Calculated results with some random noise added

germanium, one Al atom in place of a host Ge atom adjacent to the S-on-Ge substitution by approximate HSE06 => binding energy (positive if they attract) (Al_Ge(-1) + S_Ge(+1) → Al_Ge–S_Ge(0)) 0.78 eV
monoclinic ZrO2 (space group P21/c), nearest-neighbor pair of silicon in place of one zirconium atom and substitutional aluminum on the zirconium sublattice by approximate HSE06 (remark: the host may rearrange around Al_Zr–Si_Zr(+2); the host may rearrange around Al_Zr(+1)) => binding energy (Fermi level at the host's own trapped hole's level) 0.94 eV
wurtzite AlN, first-neighbour pair formed by substitutional Hf on the Al site and the Zr_Al substitutional defect by approximate HSE06 => binding energy for Hf_Al(+1) + Zr_Al(+1) → Hf_Al–Zr_Al(+2) -0.62 eV
Cu2O (space group Pn-3m), first-neighbour pair formed by the Cl-on-O substitution and one Zn atom in place of a host Cu atom by approximate HSE06 (remark: Cl_O–Zn_Cu(+2) is lower with its parts further apart) => stabilization energy of the pair in Cl_O(+1) + Zn_Cu(+1) → Cl_O–Zn_Cu(+2) -1.03 eV
alpha-Al2O3 (space group R-3c), C_O-N_O complex by approximate HSE06 => binding energy (positive if they attract) (C_O(0) + N_O(-1) → C_O–N_O(-1)) 1.05 eV
hafnon, HfSiO4, vacancy on the O sublattice directly beside a vacancy on the O sublattice by approximate HSE06 => binding energy at E_F = mid-gap 0.83 eV
monoclinic HfO2 (space group P21/c), one Sn atom in place of a host Hf atom directly beside one Ti atom in place of a host Hf atom by approximate HSE06 => Fermi-level-dependent binding energy at the host's own trapped hole's level -0.2 eV
crystalline InGaZnO4, with Ga and Zn ordered in rows, interstitial H next to interstitial O by approximate HSE06 => neutral binding energy 0.48 eV
diamond, O on C's site next to a vacancy of C by approximate HSE06 => binding energy of the 0 complex 4.84 eV
bulk hexagonal BN, complex of the N vacancy and a single Mg atom replacing B at nearest-neighbour separation by approximate HSE06 => binding energy (positive if they attract) (Fermi level at mid-gap) 4.61 eV
α-quartz SiO2, nearest-neighbor pair of magnesium replacing a silicon atom and a C_O substitution by approximate HSE06 (remark: C_O–Mg_Si(-4) may not be converged) => charge-conserving binding energy for C_O(-2) + Mg_Si(-2) → C_O–Mg_Si(-4) -4.13 eV
rutile GeO2, nearest-neighbor pair of Ga in place of one Ge atom and As at a Ge site by approximate HSE06 => pair binding energy (As_Ge(+1) + Ga_Ge(-1) → As_Ge–Ga_Ge(0)) 0.99 eV